Learned estimates of DFT results for real and hypothetical materials (not first-principles results):

When the nickel platinum chromium oxide NiPtCr2O6 (space group R3, #146) is calculated with ML-r2SCAN+U, the hole effective mass is 5.4 m_e.